Estimates, from a fitted model

Columns: ML-estimated band gap energy [eV]; ML-estimated linear thermal expansion coefficient [10⁻⁶/K]; ML-estimated atomic volume [Å³]
Al0.73B0.27N is 5.98 4.4 9.40
Cu2 Ge1 O3 is 2.08 8.7 12.28
Ce1 Ga3 S6 is 2.27 10.8 22.0
Hg0.8Mn0.2In2Te4 is 0.93 9.3 34.0
Br6 Li2 Pd1 is 1.32 34.1 25.5
MnPSe1.5O1.5 is 3.12 10.9 18.60
In1.96Ga0.04CsS3.5 is 2.82 18.1 29.4
Hf1 Nd2 Sc4 Te11 is 0.19 14.6 28.9
Nd2 Se5 Si1 is 1.80 12.5 24.8
Tl3Ag3PdSe5 is 0.67 22.3 24.3
Zn0.64Y0.36O is 3.51 7.2 13.19
rhombohedral Ca1 K1 O9 V3 (No. 155) is 2.86 10.5 15.90
C0.9B0.1 (Fd-3m) is 4.51 2.3 6.00
Ca2LuSnTe4 is 1.02 15.5 31.6
Sn0.6Pb0.4I2 is 2.13 27.3 40.2
Rb1.9N0.1F0.48TeCl6 is 2.47 38.5 29.6